Machine-learning estimates, not calculations

Within surrogate r²SCAN+rVV10, a film of LaMg(100) (Pm$\bar{3}$m) on SrWO$_{4}$(001) (I4$_{1}$/a) (remark: this method failed a lab check: work of separation) is found to have a work of interfacial separation of 2.21 J/m2. a film of SiSe$_{2}$(010) (Ibam) on Sb$_{2}$Se$_{3}$(100) (Pnma) was studied in surrogate r²SCAN+rVV10, where its work of interfacial separation equals 0.15 J/m2. Within surrogate r²SCAN+rVV10, Pnma HfSi(210) on P63/m Nb3Se4(10-10) is found to have a work of interfacial separation of 1.48 J/m2. Within surrogate r²SCAN+rVV10, P6/mmm MgB2(10-11) on P63mc CdSe(10-10) (remark: this method failed a lab check: work of separation) is found to have a work of interfacial separation of 1.13 J/m2. Within surrogate r²SCAN+rVV10, a film of Nd$_{2}$O$_{2}$Se(0001) (P$\bar{3}$m1) on Al$_{2}$O$_{3}$(0001) (R$\bar{3}$c) is found to have a work of interfacial separation of 1.82 J/m2. Within surrogate r²SCAN+rVV10, a film of NbAu$_{2}$(10$\bar{1}$0) (P6/mmm) on NbGa$_{3}$(101) (I4/mmm) is found to have a work of interfacial separation of 4.2 J/m2. Within surrogate r²SCAN+rVV10, a film of Ti$_{3}$AlN(110) (Pm$\bar{3}$m) on Cs$_{2}$TeCl$_{6}$(110) (Fm$\bar{3}$m) (remark: this method failed a lab check: work of separation) is found to have a work of interfacial separation of 2.45 J/m2. Within surrogate r²SCAN+rVV10, a film of Ir$_{4}$Si$_{5}$(001) (P2$_{1}$/m) on Sn(100) (I4$_{1}$/amd) is found to have a work of interfacial separation of 1.96 J/m2. a film of Ti$_{2}$AlC(0001) (P6$_{3}$/mmc) on Y$_{2}$BiO$_{2}$(001) (I4/mmm) was studied in surrogate r²SCAN+rVV10, where its work of interfacial separation equals 3.36 J/m2. Within surrogate r²SCAN+rVV10, a film of LiPb(10$\bar{1}$1) (R$\bar{3}$m) on Zr$_{3}$GeO$_{8}$(001) (I$\bar{4}$2m) (remark: this method failed a lab check: work of separation) is found to have a work of interfacial separation of 1.51 J/m2. Fm-3m DyH2(110) on P21/m PbTi3O7(100) was studied in surrogate r²SCAN+rVV10 (remark: this method failed a lab check: work of separation), where its work of interfacial separation equals 1.63 J/m2. a film of TeO$_{2}$(100) (P4$_{1}$2$_{1}$2) on NaInSe$_{2}$(10$\bar{1}$1) (R$\bar{3}$m) was studied in surrogate r²SCAN+rVV10, where its work of interfacial separation equals 0.66 J/m2. Fm-3m ZrB12(100) on Pca21 ZrO2(100) was studied in surrogate r²SCAN+rVV10 (remark: this method failed a lab check: work of separation), where its work of interfacial separation equals 2.37 J/m2. a film of SrSn(010) (Cmcm) on RhSi(110) (P2$_{1}$3) was studied in surrogate r²SCAN+rVV10, where its work of interfacial separation equals 1.51 J/m2. Within surrogate r²SCAN+rVV10, Cmcm Zr3AlN(010) on Cmcm FeAl6(001) is found to have a work of interfacial separation of 3.69 J/m2. Within surrogate r²SCAN+rVV10, Pm-3m ZrRu(100) on P-3m1 SrMg2Sb2(10-11) (remark: this method failed a lab check: work of separation) is found to have a work of interfacial separation of 2.11 J/m2. a film of W$_{5}$Si$_{3}$(101) (I4/mcm) on FePt(101) (P4/mmm) was studied in surrogate r²SCAN+rVV10, where its work of interfacial separation equals 4.25 J/m2. Within surrogate r²SCAN+rVV10, a film of TbZn(110) (Pm$\bar{3}$m) on CsAu(100) (Pm$\bar{3}$m) (remark: this method failed a lab check: work of separation) is found to have a work of interfacial separation of 1.08 J/m2. Within surrogate r²SCAN+rVV10, a film of Rh(100) (Fm$\bar{3}$m) on HfSe$_{2}$(0001) (P$\bar{3}$m1) (remark: this method failed a lab check: work of separation) is found to have a work of interfacial separation of 1.47 J/m2. Within surrogate r²SCAN+rVV10, Pm-3m TiIr3(100) on Fm-3m DyH2(111) is found to have a work of interfacial separation of 3.42 J/m2. Within surrogate r²SCAN+rVV10, a film of Co$_{2}$B(101) (I4/mcm) on ZnSb(010) (Pbca) (remark: this method failed a lab check: work of separation) is found to have a work of interfacial separation of 2.35 J/m2. a film of CuAu(001) (P4/mmm) on NbAs(001) (I4$_{1}$md) was studied in surrogate r²SCAN+rVV10, where its work of interfacial separation equals 3.75 J/m2. a film of SmRh(111) (Pm$\bar{3}$m) on Ti$_{3}$InN(111) (Pm$\bar{3}$m) was studied in surrogate r²SCAN+rVV10, where its work of interfacial separation equals 3.43 J/m2. a film of BaSnO$_{3}$(100) (Pm$\bar{3}$m) on TiO$_{2}$(100) (P4$_{2}$/mnm) was studied in surrogate r²SCAN+rVV10, where its work of interfacial separation equals 1.64 J/m2. Within surrogate r²SCAN+rVV10, a film of V$_{2}$MoO$_{8}$(010) (Cmm2) on TaBO$_{4}$(110) (I4$_{1}$/amd) is found to have a work of interfacial separation of 1.09 J/m2. Within surrogate r²SCAN+rVV10, a film of Si(100) (Fd$\bar{3}$m) on Na$_{2}$HgO$_{2}$(001) (I4/mmm) is found to have a work of interfacial separation of 0.32 J/m2. a film of ZrGe$_{2}$(010) (Cmcm) on AuZn(110) (Pm$\bar{3}$m) was studied in surrogate r²SCAN+rVV10, where its work of interfacial separation equals 2.2 J/m2. a film of Ba$_{2}$ZrS$_{4}$(001) (I4/mmm) on RbF(100) (Fm$\bar{3}$m) was studied in surrogate r²SCAN+rVV10, where its work of interfacial separation equals 0.35 J/m2. rhombohedral perovskite-structured LaAlO$_{3}$(10$\bar{1}$0) with a Cd(0001) overlayer was studied in surrogate r²SCAN+rVV10 (remark: this method failed a lab check: a work of adhesion's change between two substrates), where its work of separation (WoS) equals 0.51 J/m2. TiAl-terminated antiperovskite-structured Ti$_{3}$AlC(001) with a Pb(001) overlayer was studied in surrogate r²SCAN+rVV10 (remark: this method has passed no lab check, and failed one on pairs that react), where its work of separation (WoS) equals 1.6 J/m2. Within surrogate r²SCAN+rVV10, a film of WC(10$\bar{1}$0) (P$\bar{6}$m2) on Rb$_{2}$P$_{3}$(001) (Fmmm) (remark: this method failed a lab check: work of separation) is found to have a work of interfacial separation of 0.66 J/m2. Within surrogate r²SCAN+rVV10, a film of TmTl(110) (Pm$\bar{3}$m) on ZrGe$_{2}$(010) (Cmcm) is found to have a work of interfacial separation of 2.43 J/m2.